Bear in mind that SrReH4ClO6 has an ML-estimated Debye temperature θ_D of 210 kelvin.